Sc5MnPt6 [Immm, #71], neutral missing Mn atom (v_Mn), under manganese-rich conditions
functional: ML-r²SCAN
defect formation energy: 0.95 eV

Si3P2S2 [C2/m], neutral S vacancy, S-rich
functional: ML-r²SCAN
defect formation energy: 2.74 eV

ScInN2 [Pmc21], neutral In vacancy, In-rich
functional: ML-r²SCAN
defect formation energy: 5.89 eV

Ti7Al5 [P2/m, #10], neutral missing Al atom (v_Al), under aluminum-rich conditions
functional: ML-r²SCAN
defect formation energy: 2.65 eV

ZrPtPd5 [P4/mmm], neutral Zr vacancy, Zr-rich
functional: ML-r²SCAN
defect formation energy: 5.10 eV

ErB6PS16 [P-1, #2], neutral missing S atom (v_S), under sulfur-rich conditions
functional: ML-r²SCAN+rVV10
defect formation energy: 0.93 eV

HfCo6Ge6 [P6/mmm, #191], neutral missing Ge atom (v_Ge), under germanium-rich conditions
functional: ML-r²SCAN
defect formation energy: 1.15 eV

Ra2CuWO6 [I4/mmm, #139], neutral missing O atom (v_O), under oxygen-rich conditions
functional: ML-r²SCAN
defect formation energy: 3.44 eV

Sr3Ta4O12 [Im-3m], neutral Ta vacancy, Ta-rich
functional: ML-r²SCAN
defect formation energy: 1.55 eV

YAu5Sn2 [I4/mmm], neutral Au vacancy, Au-rich
functional: ML-r²SCAN
defect formation energy: 0.16 eV

CsLiZnS2 [I-4m2, #119], neutral missing S atom (v_S), under sulfur-rich conditions
functional: ML-r²SCAN+D4
defect formation energy: 3.89 eV

SrAu6Zn6 [Immm], neutral Zn vacancy, Zn-rich
functional: ML-r²SCAN
defect formation energy: 0.69 eV

CaBaNiZnO6 [Pc], neutral O vacancy, O-rich
functional: ML-r²SCAN
defect formation energy: 0.12 eV

BaTi(PO4)2 [C2/m], neutral O vacancy, O-rich
functional: ML-r²SCAN
defect formation energy: 4.37 eV

Ta2CoAg3 [Pmmm, #47], neutral missing Co atom (v_Co), under cobalt-rich conditions
functional: ML-r²SCAN
defect formation energy: 1.46 eV

Zn5OS4 [I-4, #82], neutral missing Zn atom (v_Zn), under zinc-rich conditions
functional: ML-r²SCAN
defect formation energy: 4.17 eV

Zr3Co3C [Fd-3m, #227], neutral missing Co atom (v_Co), under cobalt-rich conditions
functional: ML-r²SCAN
defect formation energy: 1.67 eV

Y4As3 [R-3m], neutral As vacancy, As-rich
functional: ML-r²SCAN+rVV10
defect formation energy: 4.43 eV

LaHf8Sn2Mo6C4S10 [Fmm2], neutral S vacancy, S-rich
functional: ML-r²SCAN
defect formation energy: 3.67 eV

TlCuZrSe3 [Cmcm, #63], neutral missing Se atom (v_Se), under selenium-rich conditions
functional: ML-r²SCAN+rVV10
defect formation energy: 2.76 eV

Li4Ta3NbSe12 [R3, #146], neutral missing Se atom (v_Se), under selenium-rich conditions
functional: ML-r²SCAN
defect formation energy: 2.12 eV

LaTaGe [I4/mmm], neutral La vacancy, La-rich
functional: ML-r²SCAN
defect formation energy: 3.36 eV

Tl2CrPu3O12 [C2/m, #12], neutral missing O atom (v_O), under oxygen-rich conditions
functional: ML-HSE
defect formation energy: 1.40 eV

YAgHfS4 [P-1, #2], neutral missing S atom (v_S), under sulfur-rich conditions
functional: ML-r²SCAN
defect formation energy: 2.79 eV